Task: estimate the ML-DFT (r2SCAN) result for Sr2Ge3Ir4Rh6 (Amm2).
Answer: intraband plasma frequency 3.23 eV

Q: What does ML-DFT (r2SCAN) give for Mg6AgIn3 (P-3m1)?
A: The resistivity ρ at 300 K is 11.6 micro-ohm cm.

Q: What does ML-DFT (r2SCAN) give for a (110)-oriented surface of Co5Ga12As2 (C2/m)?
A: The surface energy γ is 0.95 J/m2.

Task: estimate the ML-r2SCAN+rVV10 result for bilayer AcAsSe4 (remark: this method failed a lab check).
Answer: work of separation 0.276 J/m2